Output of a DFT surrogate for materials that may not exist (not first-principles results)

ML-r2SCAN gives the Ti$_3$Zr/amorphous HfSiO$_4$ interface (remark: a learned potential made the glass) a rigid work of separation of 3.21 J m-2.
ML-HSE06 + SOC gives the interface of AlP$_{1-x}$Sb$_x$ (x = 0.9375) with In$_{0.1875}$Al$_{0.8125}$As$_{0.1875}$Sb$_{0.8125}$ (substrate: GaSb(001)) (remark: this method failed a lab check) a valence-band edge of AlP$_{0.0625}$Sb$_{0.9375}$ above that of In$_{0.1875}$Al$_{0.8125}$As$_{0.1875}$Sb$_{0.8125}$ of -0.05 eV.